Rough figures, taken from calculations and perturbed at random

With approximate DFT (r2SCAN), we obtain for Li interstitial migration in ordered ferroelectric Hf0.5Zr0.5O2 (Pc) (+1 charge state) a migration barrier (along [1 0 0]) of 1.48 eV. With approximate hybrid DFT (HSE06), we obtain for Ge on Zr's site next to a vacancy of Zr in monoclinic ZrO2 (P21/c) (remark: the host may rearrange around Ge_Zr–v_Zr(-2); Ge_Zr–v_Zr(-4) may not be converged) a transition level above valence band (-2/-4) of 2.21 eV. Calculations on Cl on O's site next to La on Al's site in alpha-Al2O3 (R-3c) with approximate hybrid DFT (HSE06) yield a transition level above valence band (+2/+1) of 0.52 eV. With approximate hybrid DFT (HSE06), we obtain for Sn replacing Hf paired with W replacing Hf in monoclinic HfO2 (P21/c) a transition level above valence band (-2/-3) of 5.14 eV.